crystal, functional, Gibbs free energy of grain boundary segregation [eV]
Cu(Tl) alloy at 750 K, ML-DFT (r2SCAN), -0.73
Co in Mo at 800 K, ML-DFT (r2SCAN), -1.03